{"formula": "SnGe3O6", "sg": "P4mm", "xc": "ML-r²SCAN+rVV10", "remark": "without LO-TO splitting", "maximum zone-center phonon frequency (no LO-TO splitting) [cm-1]": 808}
{"formula": "MoPdAl (010) surface", "sg": "Fdd2", "xc": "ML-r²SCAN", "electron work function [eV]": 4.6}